Machine-learning estimates, not calculations

surrogate r2SCAN gives the N_C–V_C complex with charge +3 in 3C-SiC a migration enthalpy of 5.14 eV.
ML-predicted HSE06 predicts that a nearest-neighbor pair of a N interstitial and a Be interstitial in cubic diamond (C) has a binding energy (positive if they attract) (Fermi level at mid-gap) of 3.29 eV.
surrogate HSE06 gives Re on Al's site next to interstitial O in corundum (Al2O3) a binding energy (positive if they attract) (Re_Al(0) + O_i(-2) → Re_Al–O_i(-2)) of 1.06 eV.
ML-HSE06 predicts that a complex of a sulfur atom occupying an oxygen site and a Zr_Hf substitution in polar orthorhombic HfO2 has a complex binding energy for total charge 0 of 0.01 eV.